Please note that all values here are machine-learned estimates of the indicated method's results, not actual calculations or measurements. Some random noise has been added.

We report the surrogate r²SCAN segregation energy (negative when the best interface site is more stable than a site inside the semiconductor) for the Cl_i defect at the interface of Ge (001) with an overlayer of Pb (fcc) (remark: an idealized interface) as -4.03 eV.
For reference, the surrogate r²SCAN dopant segregation energy (best interface site relative to the semiconductor interior, negative if the interface is preferred) for the IrGe/SiGe (110) interface with F at an interstitial site (remark: an idealized interface) is -1.2 eV.
For the segregation energy per atom (most stable interface position minus a position inside the semiconductor) for B on the Si sublattice at the interface that Si (110) forms with NiAl (remark: an idealized interface), the surrogate r²SCAN value is -0.8 eV.
Question: For Sn substituting for Si at the SiGe (001) face beneath a layer of Ta₂Si (remark: an idealized interface), what is the segregation energy (minimum dopant energy over interface sites minus its energy within the semiconductor) in surrogate r²SCAN? Answer: 0.0 eV.
The value we adopt for the surrogate r²SCAN segregation energy (dopant energy at the best interface site minus that inside the semiconductor) of S on the Si sublattice at the interface between Ti₃Pd₅ and Si (110) (remark: an idealized interface) is about -1.8 eV.
With the surrogate r²SCAN functional, the dopant segregation energy (best interface site relative to the semiconductor interior, negative if the interface is preferred) for the SrSi (relaxed from COD 1538529)/Si (110) heterointerface hosting one Ge atom in place of a host Si atom (remark: an idealized interface) works out to -0.28 eV.
For a system consisting of one Se atom in place of a host Si atom sitting between the LaCu₂ film and the Si (001) surface (remark: an idealized interface), the surrogate r²SCAN dopant segregation energy (best interface site relative to the semiconductor interior, negative if the interface is preferred) is about -3.37 eV.
The short answer is that the surrogate r²SCAN best-site segregation energy for an interstitial vanadium atom at an interface site in the Yb₃Ge₅/Ge (111) stack (remark: an idealized interface) is -1.2 eV.
Using surrogate r²SCAN, we find that the segregation energy (minimum dopant energy over interface sites minus its energy within the semiconductor) for a single Zr interstitial at the Si (110) face beneath a layer of TiAl₂ (remark: an idealized interface) is -2.0 eV.
When an interstitial B atom located at the Ge (110)/Hf₂Au (relaxed from COD 1510176) boundary (remark: an idealized interface) is treated with surrogate r²SCAN, the segregation energy (energy change on moving the dopant from inside the semiconductor to its most stable interface site) is -4.1 eV.
Surrogate r²SCAN puts the minimum segregation energy (interface minus semiconductor interior, at the most favourable site) for a substitutional In atom in the interfacial region of Pt/Si (110) (remark: an idealized interface) at -2.0 eV.
For a system consisting of the Mo_i defect at the plane of contact between CuS₂ and Si (110) (remark: an idealized interface), the surrogate r²SCAN energy of segregation (dopant at the optimal interface site minus dopant in the semiconductor) is about -2.1 eV.
